Approximate values from a learned model for materials that may not exist:

We ran ML-r2SCAN on trigonal Al2SeO6 (space group P321, #150) and found that its shear modulus is 142 GPa. We ran ML-r2SCAN on trigonal NiAl3Ge3 (space group P3m1, #156) and found that its shear modulus is 40 GPa. When tetragonal Hf9Bi2Te6 (space group I4/m, #87) is calculated with ML-r2SCAN, the shear modulus is 33 GPa. When triclinic MgSc18In19Ni3Ru6 (space group P1, #1) is calculated with ML-r2SCAN, the shear modulus is 45 GPa. When TaV2Pt8 (space group C2/m) is calculated with ML-r2SCAN, the shear modulus is 104 GPa. When Cs2Mg7S12O32 (space group P3m1) is calculated with ML-r2SCAN, the shear modulus is 27 GPa. When trigonal PdAgTl3 (space group P3m1, #156) is calculated with ML-r2SCAN+rVV10, the shear modulus is 12 GPa. When Hf5Ta3Mn6Si18B2 (space group P4/nmm) is calculated with ML-r2SCAN, the shear modulus is 137 GPa. We ran ML-r2SCAN on hexagonal MnZn2N2O7 (space group P63/m, #176) and found that its shear modulus is 21 GPa. When Re3CoB3 (space group Cmcm) is calculated with ML-PBEsol, the shear modulus is 196 GPa. When Zn3BiAlO6 (space group R3m) is calculated with ML-r2SCAN, the shear modulus is 44 GPa. We ran ML-r2SCAN+rVV10 on trigonal TlAg3Te2 (space group P-3m1, #164) and found that its shear modulus is 12 GPa. When tetragonal Hf2TiCr3Sb3 (space group P4mm, #99) is calculated with ML-r2SCAN, the shear modulus is 49 GPa. We ran ML-r2SCAN+rVV10 on Sr2CaYS4 (space group P2/m) and found that its shear modulus is 45 GPa. We ran ML-r2SCAN on tetragonal MgCuGa6 (space group P4/mmm, #123) and found that its shear modulus is 13 GPa. We ran ML-r2SCAN on rhombohedral YAl3S6 (space group R3, #146) and found that its shear modulus is 41 GPa.